Machine-learning estimates, not calculations

Within surrogate r2SCAN+rVV10, Immm V3B4(001) on I41md NbAs(101) is found to have a work of separation of 3.79 J/m².

Within surrogate r2SCAN+rVV10, a film of L12 VRh3(100) on anosovite-type Ta3N5(001) (remark: this method failed a lab check: work of separation) is found to have a work of separation of 3.25 J/m².

a film of CrB-type NiB(010) on orthorhombic Ti6Ge5(110) was studied in surrogate r2SCAN+rVV10, where its work of separation equals 3.04 J/m².

I4/mmm Gd2BiO2(101) on Pnma NiGe(101) was studied in surrogate r2SCAN+rVV10, where its work of separation equals 1.36 J/m².

Within surrogate r2SCAN+rVV10, I41/amd WB(001) on Im-3m V(111) is found to have a work of separation of 4.87 J/m².

Within surrogate r2SCAN+rVV10, a film of cubic Li2Se(111) on rhombohedral RbSmS2(0001) is found to have a work of separation of 0.27 J/m².

Within surrogate r2SCAN+rVV10, a film of cubic MgAg(100) on TiO2(101) [P4_2/mnm] (remark: this method failed a lab check: work of separation) is found to have a work of separation of 1.82 J/m².

a film of L12 Ni3Si(100) on cubic BaO(100) was studied in surrogate r2SCAN+rVV10 (remark: this method failed a lab check: work of separation), where its work of separation equals 1.27 J/m².

Within surrogate r2SCAN+rVV10, Cmcm TaB(001) on P42/mnm MgF2(100) (remark: this method failed a lab check: work of separation) is found to have a work of separation of 1.12 J/m².

a film of hexagonal Mo2GaC(10-10) on cubic ScPtSb(100) was studied in surrogate r2SCAN+rVV10 (remark: this method failed a lab check: work of separation), where its work of separation equals 1.64 J/m².

P-6m2 WC(10-11) on Fm-3m HfO2(110) was studied in surrogate r2SCAN+rVV10 (remark: this method failed a lab check: work of separation), where its work of separation equals 2.12 J/m².

a film of cubic HfB12(111) on hexagonal Ho(0001) was studied in surrogate r2SCAN+rVV10, where its work of separation equals 4.78 J/m².

Within surrogate r2SCAN+rVV10, a film of hexagonal Be(10-11) on cubic MgPd(110) is found to have a work of separation of 2.89 J/m².

a film of tetragonal TiAl(101) on tetragonal Nb3Si2(100) was studied in surrogate r2SCAN+rVV10, where its work of separation equals 3.57 J/m².

Within surrogate r2SCAN+rVV10, Mo(110) on Al-ended Ti2AlN(0001) (211 MAX structure) (remark: this method has passed no lab check, and failed one on pairs that react) is found to have a work of separation of 4.63 J/m².

a film of cubic LuS(100) on bixbyite Lu2O3(100) was studied in surrogate r2SCAN+rVV10 (remark: this method failed a lab check: work of separation), where its work of separation equals 1.26 J/m².

Within surrogate r2SCAN+rVV10, a film of 3C-Ag(110) on half-Heusler LiAlGe(110) (remark: this method failed a lab check: work of separation) is found to have a work of separation of 1.61 J/m².

Within surrogate r2SCAN+rVV10, a film of orthorhombic Pd3B(001) on CrB-type TaB(111) is found to have a work of separation of 4.13 J/m².

Within surrogate r2SCAN+rVV10, a film of rhombohedral MoB2(01-12) on hexagonal K3Sb(10-10) (remark: this method failed a lab check: work of separation) is found to have a work of separation of 1.27 J/m².

Within surrogate r2SCAN+rVV10, a film of 6H SiC(0001)B on rhombohedral double perovskite Ba2BiSbO6(10-11) is found to have a work of separation of 2.59 J/m².

a film of rutile-type IrO2(101) on cubic MgAu(111) was studied in surrogate r2SCAN+rVV10, where its work of separation equals 2.82 J/m².

a film of cubic LaZn(111) on orthorhombic Ca2Sn(100) was studied in surrogate r2SCAN+rVV10 (remark: this method failed a lab check: work of separation), where its work of separation equals 1.31 J/m².

a film of face-centered cubic Rh(110) on tetragonal InGaP2(100) [zincblende (110)] was studied in surrogate r2SCAN+rVV10 (remark: this method failed a lab check: work of separation), where its work of separation equals 3.37 J/m².

a film of anti-ThCr2Si2-type Gd2BiO2(103) on orthorhombic PtGe2(010) was studied in surrogate r2SCAN+rVV10, where its work of separation equals 1.15 J/m².

Within surrogate r2SCAN+rVV10, P-4m2 AlInAs2(100) [zincblende (110)] on I-4 ZnGa2Te4(100) is found to have a work of separation of 0.5 J/m².

Within surrogate r2SCAN+rVV10, a film of hexagonal Zr5Ge3(0001) on CrB-type NiB(111) is found to have a work of separation of 3 J/m².

a film of rhombohedral Ba2NF(01-12) on tetragonal Sr4As2O(001) was studied in surrogate r2SCAN+rVV10, where its work of separation equals 0.68 J/m².

Within surrogate r2SCAN+rVV10, a film of cubic PbS(111) on rhombohedral MgPdF6(0001) is found to have a work of separation of 1.26 J/m².

Within surrogate r2SCAN+rVV10, a film of cubic ScS(100) on tetragonal Ca4As2O(001) (remark: this method failed a lab check: work of separation) is found to have a work of separation of 0.46 J/m².

a film of body-centered cubic Mo(111) on face-centered cubic Th(111) was studied in surrogate r2SCAN+rVV10, where its work of separation equals 3.49 J/m².

a film of cubic CeO2(110) on tetragonal Sr3Ti2O7(001) was studied in surrogate r2SCAN+rVV10, where its work of separation equals 0.83 J/m².

Within surrogate r2SCAN+rVV10, a film of B1 LiF(100) on orthorhombic Rb2PtS2(011) is found to have a work of separation of 0.29 J/m².